Estimated by a model fitted to DFT

- Rh(001) on ZrO2(110) (polar orthorhombic hafnia structure): ML-r2SCAN+rVV10 (remark: this method failed a lab check: a work of adhesion's change between two substrates) work of separation 1.8 J/m²
- K(110)/Ta2Se(001): ML-r2SCAN+rVV10 work of separation 0.6 J/m²
- Rb3AuO(110)/LaFeO3(100): ML-r2SCAN+rVV10 work of separation 0.9 J/m²
- Cmcm YGe3(001) on Im-3m W(110): ML-r2SCAN+rVV10 work of separation 3.4 J/m²
- Ru(10-11)/TaTe2(20-1): ML-r2SCAN+rVV10 work of separation 2 J/m²
- MoP(10-11)/Ti5Al2C3(0001): ML-r2SCAN+rVV10 work of separation 4.5 J/m²
- Pd2Si(11-21)/KLaTe2(01-12): ML-r2SCAN+rVV10 (remark: this method failed a lab check: work of separation) work of separation 0.9 J/m²
- I-43d Sc4C3(100) on I-42d SiO2(001): ML-r2SCAN+rVV10 work of separation 3.2 J/m²
- Fm-3m MgO(100) on R-3m KPrS2(10-14): ML-r2SCAN+rVV10 work of separation 0.4 J/m²
- Fm-3m Li2Te(110) on I-42d CuInS2(110): ML-r2SCAN+rVV10 work of separation 0.5 J/m²
- TiAl(101)/LaTaO4(001): ML-r2SCAN+rVV10 (remark: this method failed a lab check: work of separation) work of separation 1.3 J/m²
- MoSe2(0001)/hexagonal CdS(10-10): ML-r2SCAN+rVV10 work of separation 0.3 J/m²